This document contains no calculations or measurements, only machine-learned estimates of what each named method would give. Some random noise has been added.

If you need the relaxed work of adhesion for Cd(0001) bonded to YTaO4(-111) (M′-fergusonite structure) with 6.5e14 P atoms per square centimetre in between (remark: this method failed a lab check: a work of adhesion's change between two substrates), ML-r2SCAN+rVV10 gives 0.5 J/m2.
Estimated interface segregation energy for an interstitial Hf atom at the boundary between Ge(111) and a film of ZrGe2 (C49) (remark: an idealized interface) (ML-r2SCAN): -2.7 eV.
ML-r2SCAN | the Bi-on-Si substitution at the junction of amorphous La0.8Si0.2O1.6 and Si(001) (remark: an idealized interface; a learned potential made the glass) | dopant segregation energy (best interface site relative to the semiconductor interior, negative if the interface is preferred) | about 0.17 eV
Going by ML-HSE06, the stepwise interstitial binding energy for an extra Cu atom between lattice sites bound to a cluster of two Be substituted next to a vacancy in germanium (remark: all defects neutral) should be about 2.8 eV.
Next is the Se2V complex in Si (Fd-3m) with a single Ag interstitial attached, where ML-HSE06 puts the trap binding energy (last interstitial only, all species neutral, positive if trapped) at 3.77 eV.
Using ML-HSE06, we find that the neutral-pair binding energy for Si (Fd-3m) with Mn on a host lattice site sitting right next to substitutional Ca is about 1.86 eV.
We consider germanium containing interstitial Mn attached to the B3V cluster, for which the ML-HSE06 trap binding energy (last interstitial only, all species neutral, positive if trapped) is 3.86 eV.
System: Zn on a host lattice site at an interface site in the amorphous Dy0.9Si0.1O1.55/SiGe(001) stack (remark: an idealized interface; a learned potential made the glass); functional: ML-r2SCAN; segregation energy (dopant energy at the best interface site minus that inside the semiconductor): 0.1 eV.
We report the ML-r2SCAN segregation energy (final minus initial energy as the dopant leaves the semiconductor interior for the best interface site) for Si substituting for Ge placed at the ErAs (rock salt)-on-Ge(110) interface (remark: an idealized interface) as -0.1 eV.
In ML-r2SCAN, the segregation energy associated with C substituting for Si at the interface that SiGe(001) forms with Be (hcp) (remark: an idealized interface) is about -0.3 eV.
In this work, the relaxed film-substrate work of separation for Cu(111)/B-ended TaB2(0001) (aluminium diboride structure) with 8.1 Mg atoms per square nanometre between film and substrate (remark: this method has passed no lab check, and failed one on pairs that react) at the ML-r2SCAN+rVV10 level is 2.6 J/m².
The film-substrate work of separation (including relaxation, with the impurity remaining on the surface where it is more stable) for Al-ended Nb2AlC(0001) (211 MAX structure) coated with Bi(0001), with a sheet density of 7.2e14 Mn atoms per cm² at the boundary (remark: not checked against measurements), according to ML-r2SCAN, is 1.4 J/m2.
Note that the ML-HSE06 binding energy (neutral pair relative to its separate neutral parts, positive if bound) for a pair of adjacent defects in silicon comprising Ta at an interstitial site and the N interstitial is about 2.1 eV.
For the Bi(0001)/V-ended VB2(0001) (aluminium diboride structure) interface with an amount of Mn equivalent to 1.00 ML (remark: not checked against measurements), the ML-r2SCAN relaxed separation work (lower of the values for leaving the impurity on the film or on the substrate) is about 2.7 J/m2.
Question: For the Cr(110)/rock salt-type ZrN(110) interface with Zr impurities at 1.2e15 cm⁻² (remark: this method has passed no lab check, and failed one on pairs that react), what is the relaxed separation energy per unit area in ML-r2SCAN+rVV10? Answer: about 3.6 J/m2.
ML-r2SCAN puts the segregation energy for one Cl atom in an interstitial position at the Ru/Si(110) interface (remark: an idealized interface) at -2.10 eV.
Next is a complex of substitutional Co on the Si site and the Mo_Si substitutional defect at nearest-neighbour separation in silicon, where ML-HSE06 puts the binding energy (energy released when two neutral defects form a neutral pair) at 1.28 eV.
